amorphous Sn54Ga36Mg10 oxide was studied in ML-r2SCAN+rVV10 (remark: a learned potential made the glass), where its Young's modulus equals 130 GPa.
a-Te29.1Sc5.1O65.8 was studied in an ML model of a learned potential, where its mass per unit volume equals 4.58 g/cm^3.
Within ML-r2SCAN, Gd4Zr4Te7O7 [P-1] is found to have a hole effective mass m_p* of 0.47 m_e.
Within ML-r2SCAN+rVV10 with HSE06 band edges, hexagonal CuAlO2(11-20) on rhombohedral Ga2O3(0001) is found to have a VBO (CuAlO2 relative to Ga2O3) of 2.38 eV.
Within ML-r2SCAN with HSE06 band edges, a Gd-for-Zr substitution (GdZr) in zircon-type O4SiZr (in the growth that favours it most) (remark: further charges may be stable) is found to have a formation energy (E_F = E_g/2) of -0.52 eV.
ZrOs2 deposited on 3C-SiC(100) was studied in ML-r2SCAN with HSE06 band edges (remark: this method failed a lab check), where its electron barrier height equals 0.46 eV.
Within ML-r2SCAN+rVV10 with HSE06 band edges, TiO2(101) [I4_1/amd] on Bi2O3(10-1) is found to have a VBO (TiO2 relative to Bi2O3) of -1.49 eV.
CaSi deposited on GaP(110) was studied in ML-r2SCAN, where its interfacial energy per unit area (γ_int) equals -0.32 J m⁻².
tetragonal Co5Ge4Ir6Nb5 [P422, No. 89] was studied in ML-r2SCAN, where its plasma frequency ω_p equals 1.70 eV.
Within ML-r2SCAN, the (017) surface of Co4Ge3 [Immm] is found to have a surface energy σ of 1.45 J m⁻².
Within ML-r2SCAN, the (01-1) surface plane of triclinic ordered Cs0.5K1.5Te3S6 [P-1, No. 2] (from the bulk band edges) is found to have an ionization potential of 4.82 eV.
Within ML-HSE06, monoclinic F4N2O2Zn [P2_1/c, No. 14] is found to have a predicted bandgap energy of 3.43 eV.
monoclinic AlBCs2Se4 [Cc, No. 9] was studied in ML-r2SCAN+rVV10, where its hole effective mass m_p* equals 2.16 m_e.
The (100) surface plane of orthorhombic Ga3Si2V11 [Fmm2, No. 42] was studied in ML-r2SCAN, where its WF equals 4.24 eV.
monolayer SnSe2 on Ta2Se was studied in ML-r2SCAN+rVV10 with HSE06 band edges (remark: this method failed a lab check), where its electron barrier height equals 0.13 eV.
A Li-for-Zn substitution (LiZn) in cubic O12Sr3Te2Zn3 [Ia-3d, No. 230] was studied in ML-HSE06 (remark: further charges may be stable), where its donor level (+/0) above E_v equals 0.41 eV.
Within ML-r2SCAN, quasi-harmonic to first order, hexagonal GaLa6Si2 [P-62m, No. 189] is found to have an α_V/3 at room temperature (r2SCAN) of 11.6 ×10⁻⁶ K⁻¹.
Within ML-r2SCAN, VAu2 on diamond(001) is found to have an interfacial energy per unit area (γ_int) of 3.93 J m⁻².
The (100) surface plane of cubic CoTi3 [Pm-3m, No. 221] was studied in ML-r2SCAN, where its WF equals 3.80 eV.
monoclinic N8Y2Zr5 [C2/m, No. 12] was studied in ML-r2SCAN, where its bulk elastic modulus equals 208 GPa.
monoclinic B8IIr6Pt2 [C2/m, No. 12] was studied in ML-r2SCAN, where its rigidity modulus equals 31.2 GPa.
Within ML-HSE06+SOC, the interface of Zn0.9375Mg0.0625S0.9375Te0.0625 with Zn0.125Cd0.25Mg0.625S grown on GaAs(001) (remark: this method failed a lab check) is found to have a CBO (Zn0.125Cd0.25Mg0.625S relative to Zn0.9375Mg0.0625S0.9375Te0.0625) of -0.06 eV.
ML PbI2 contacted by TaSe2 was studied in ML-r2SCAN+rVV10 with HSE06 band edges (remark: this method failed a lab check), where its electron barrier height equals 1.36 eV.
the interface of Zn0.0625Cd0.9375Te with Hg0.125Cd0.875S0.125Te0.875 grown on CdTe(001) was studied in ML-HSE06+SOC (remark: this method failed a lab check), where its CBO (Hg0.125Cd0.875S0.125Te0.875 relative to Zn0.0625Cd0.9375Te) equals -0.33 eV.